Within ML-DFT (r2SCAN), the (10-1) facet of NaLaO₂ (sodium lanthanum oxide) in P2₁/c, no. 14 is found to have a valence band maximum below the vacuum level of 4.1 eV.

Pt2HfS6 in C2/m was studied in ML-hybrid DFT (HSE06), where its predicted band gap equals 1.8 eV.

Within ML-r²SCAN with HSE06 band edges, N on S's site in CuZn2GaS4 in I-42m (remark: further charges may be stable) is found to have a transition level ε(0/-1) measured from the VBM of 0.7 eV.

Ag₄O₇ in P-1, no. 2 was studied in ML-r²SCAN+U, where its bulk modulus equals 66 GPa.